Estimates, from a fitted model

For each compound: ML-estimated incompressibility [GPa]; ML-estimated heat of formation [eV atom⁻¹]; ML-estimated Young's modulus [GPa]
CaHfSiO5: 121, -3.56, 166
Y0.75Er0.25: 41.4, -0.09, 63
MgSnF6: 17.0, -3.20, 60
GdCo2O5: 151, -2.06, 179
Li3CdH5: 27.5, -0.24, 57
Al1.58Fe0.42O3: 219, -3.08, 305
BaCS3: 26.2, -1.13, 29.0
Nb0.09Ti0.91Se2: 38.8, -1.19, 56